ML-r2SCAN predicts that a neutral O vacancy in Y2MgPdO6 (space group P21/c) (O-rich) has a defect formation energy of 3.1 eV. ML-r²SCAN+rVV10 gives amorphous Zr–Ca–Ti–Si–O (16.6 at.% Zr, 10.7 at.% Ca, 6.3 at.% Ti, 3.3 at.% Si and 63.1 at.% O) (remark: a learned potential made the glass) a mass density of 4.2 g/cc. ML-r2SCAN predicts that Zn2MoF8 (space group C2/m) has a predicted band gap Eg of 0.9 eV. ML-r2SCAN gives YAl31Sb16As16 (11-1) (space group C2) an E_surf of 0.7 J/m^2. ML-r²SCAN+rVV10 with HSE06 band edges gives P6_3/mmc SrIn2P2(0001) with a Fm-3m CdF2(111) overlayer a VBM of the film relative to the substrate of -4.7 eV. ML-r²SCAN+rVV10 gives a neutral O monovacancy (V_O) in Ag2GeTe2O (space group Cc) (O-rich conditions) a defect formation energy of 2.6 eV. ML-r2SCAN predicts that Mg7Si8Ni8Au (110) (space group Cmm2) has an E_surf of 1.4 J/m^2. ML-r²SCAN+U gives Ni2CrCl6 (space group C2/m) a hole effective mass of 6 mₑ.